Estimates for ideal, clean interfaces

[estimated r2SCAN+rVV10] orthorhombic MoO3(100)/cubic ZnS(100) stack: separation work = 0.55 J m⁻²
[estimated r2SCAN+rVV10] Cmcm CrB(111) on I41/amd Mo2N(100): separation work = 3.87 J m⁻²
[estimated r2SCAN+rVV10] I4/mmm NbGa3(001) on Cmcm Pd3Te2(010): separation work = 2.07 J m⁻²
[estimated r2SCAN+rVV10] cubic Ca(111)/cubic BAs(110) stack (remark: this method failed a lab check: work of separation): separation work = 1.92 J m⁻²
[estimated r2SCAN+rVV10] orthorhombic Co2Si(001)/cubic V3Ge(100) stack: separation work = 4.41 J m⁻²
[estimated r2SCAN+rVV10] Imm2 Cu2GeTe3(101) on P21/m Ir4Si5(100): separation work = 1.66 J m⁻²
[estimated r2SCAN+rVV10] cubic SrTl(100)/chalcopyrite-type CuPN2(101) stack (remark: this method failed a lab check: work of separation): separation work = 2.69 J m⁻²
[estimated r2SCAN+rVV10] CsCl-type HoHg(100)/cubic LaTe(100) stack: separation work = 1.48 J m⁻²
[estimated r2SCAN+rVV10] TiO2(100) (P42/mnm)/CsCl-type TlCl(110) stack: separation work = 0.37 J m⁻²
[estimated r2SCAN+rVV10] C15 YPt2(100)/hexagonal Zr5Si3(10-10) stack: separation work = 3.41 J m⁻²
[estimated r2SCAN+rVV10] Fm-3m CoSi2(110) on P-6m2 WN(0001): separation work = 5.26 J m⁻²
[estimated r2SCAN+rVV10] AgMg(110) on LiYF4(112) (scheelite structure) (remark: this method failed a lab check: a work of adhesion's change between two substrates): ideal work of separation (W_sep) = 0.52 J m⁻²
[estimated r2SCAN+rVV10] Pnma PdSi(011) on Pm-3m ScAl3(100): separation work = 2.42 J m⁻²
[estimated r2SCAN+rVV10] I-4 Cu2ZnGeTe4(001) on Fd-3m Ge(100): separation work = 1.1 J m⁻²
[estimated r2SCAN+rVV10] orthorhombic AlTaO4(010)/rhombohedral CaCN2(11-20) stack: separation work = 0.86 J m⁻²
[estimated r2SCAN+rVV10] Sb(0001) on SrSnO3(001) (orthorhombic perovskite structure) (remark: this method failed a lab check: a work of adhesion's change between two substrates): ideal work of separation (W_sep) = 0.62 J m⁻²